Machine-learning estimates, not calculations

At the estimated HSE06 level, Au at a site normally held by Si as a nearest neighbour of a single Al atom replacing Si in silicon (remark: shallow levels aren't counted) shows an energy of the +1/0 transition below the conduction band bottom of 1.01 eV.

According to ML-predicted HSE06, the first-neighbour pair formed by In at a site normally held by Hf and the C-on-Hf substitution in monoclinic HfO2 (remark: shallow levels aren't counted) has a depth of the -3/-5 level below the CBM of 0.45 eV.

At the ML-estimated HSE06 level, the nearest-neighbour pair of an extra K atom between lattice sites and one Ba atom in place of a host Al atom in α-Al2O3 (remark: shallow levels aren't counted) shows a CBM-referenced depth of ε(+2/+1) of 7.22 eV.

At the estimated HSE06 level, the 1NN complex of the V_C defect with a single Mo atom replacing Si in 4H-SiC (P63mc) (remark: shallow levels aren't counted) shows a transition level below conduction band (+1/0) of 1.84 eV.

According to surrogate HSE06, Sn substituting for Zr next to Y on the Zr site in monoclinic ZrO2 (remark: shallow levels aren't counted) has a CBM-referenced depth of ε(-1/-3) of 0.83 eV.